Surrogate-model predictions

monoclinic HfO2, nearest-neighbor pair of a fluorine interstitial and phosphorus on the oxygen site
functional: estimated HSE06
remark: shallow levels aren't counted
E_C − ε(+4/+2): 3.56 eV

rhombohedral LaAlO3, Mo_Al-Na_i complex
functional: ML-estimated HSE06
remark: shallow levels aren't counted
energy of the +2/+1 transition below the conduction band bottom: 1.47 eV

α-quartz SiO2, complex of the Cr_i defect and C occupying one Si site at nearest-neighbour separation
functional: ML-predicted HSE06
remark: shallow levels aren't counted
energy of the -1/-2 transition below the conduction band bottom: 0.49 eV

sapphire (Al2O3), Sc_Al-V_Al complex
functional: estimated HSE06
remark: shallow levels aren't counted
charge transition level (+1/0) below the conduction band minimum: 7.14 eV

wurtzite BeO, complex of iron substituting for beryllium and a N_i interstitial
functional: ML-estimated HSE06
remark: shallow levels aren't counted
+2/+1 transition level relative to the CBM (downward): 8.37 eV

beta-Ga2O3 (C2/m), As on O's site next to interstitial F
functional: ML-predicted HSE06
remark: shallow levels aren't counted
charge transition level (0/-1) below the conduction band minimum: 1 eV

4H-silicon carbide, silicon-site vanadium next to silicon-site beryllium
functional: ML-estimated DFT-HSE06
remark: shallow levels aren't counted
(-/0) acceptor level below the conduction band: 2.49 eV

zinc-blende GaSb, boron in place of one gallium atom next to tungsten replacing a gallium atom
functional: estimated HSE06
remark: shallow levels aren't counted
charge transition level (0/-1) below the conduction band minimum: 0.03 eV

HfZrO4 (Pc), Ga_Hf-Cr_i complex, an ordered alloy
functional: ML-predicted HSE06
remark: shallow levels aren't counted
CBM-referenced depth of ε(-3/-4): 0.02 eV

2H-WS2 (P63/mmc), substitutional Zn on the W sublattice beside Ba replacing a W atom
functional: ML-predicted HSE06
remark: shallow levels aren't counted
CBM-referenced depth of ε(-1/-2): 0.7 eV

cubic GaAs, F occupying one As site as a nearest neighbour of Zn on the Ga sublattice
functional: ML-HSE06
remark: shallow levels aren't counted
+1/-1 thermodynamic level below the CBM: 0.29 eV

silicon, B_Si-Be_i pair
functional: ML-estimated HSE06
remark: shallow levels aren't counted
0/-1 level below the conduction band minimum: 0.18 eV

hexagonal La2O3, La_O-Te_O pair
functional: ML-HSE06
remark: shallow levels aren't counted
transition level below conduction band (+8/+7): 5.01 eV

bixbyite Sc2O3, In on Sc's site next to Zr on Sc's site
functional: ML-estimated HSE06
remark: shallow levels aren't counted
charge transition level (-1/-3) below the conduction band minimum: 0.06 eV

zinc-blende GaP, V_P vacancy paired with a C atom at an interstitial site
functional: surrogate HSE06
remark: shallow levels aren't counted
E_C − ε(+1/0): 1.21 eV

wurtzite GaN, substitutional K on the Ga sublattice beside As on the N site
functional: surrogate HSE06
remark: shallow levels aren't counted
energy of the +3/+2 transition below the conduction band bottom: 3.17 eV

BN (F-43m), nearest-neighbor pair of Ga on the B site and a Fe atom occupying a B site
functional: ML-HSE06
remark: shallow levels aren't counted
transition level below conduction band (+1/0): 4.91 eV

monoclinic ZrO2, Ta_Zr substitution next to interstitial lithium
functional: ML-HSE06
remark: shallow levels aren't counted
+1/0 transition level relative to the CBM (downward): 0.31 eV

diamond (C), interstitial oxygen beside a germanium atom occupying a carbon site
functional: surrogate HSE06
remark: shallow levels aren't counted
E_C − ε(+1/0): 5.06 eV

wurtzite ZnO, first-neighbour pair formed by Ti substituting for Zn and the Cl_O substitutional defect
functional: ML-HSE06
remark: shallow levels aren't counted
charge transition level (+3/+2) below the conduction band minimum: 0.75 eV

rutile TiO2, C occupying one Ti site as a nearest neighbour of one Si atom in place of a host Ti atom
functional: estimated HSE06
remark: shallow levels aren't counted
ε(0/-2) measured down from the conduction band edge: 0.23 eV

bixbyite In2O3, Sr on the In sublattice in the first coordination shell of the Sn_In substitutional defect
functional: ML-HSE06
remark: shallow levels aren't counted
distance of the +1/0 level below the conduction band: 2.23 eV